A fitted model's guesses (not first-principles results)

formula  theory  remark  formation energy [eV/atom]
a-Si24.9Y11.2O58.8N5.1  ML-r2SCAN meta-GGA  a learned potential made the glass  -3.01
a-Y20.2Si19.4O42.9N17.5  ML-r2SCAN meta-GGA  a learned potential made the glass  -2.80
amorphous germanium-silicon-tellurium-selenium (30 at.% Ge, 9 at.% Si, 50 at.% Te and 11 at.% Se)  ML-r²SCAN+D3  a learned potential made the glass  0.00
a-Te2Se3  ML-r²SCAN+D3  a learned potential made the glass  0.08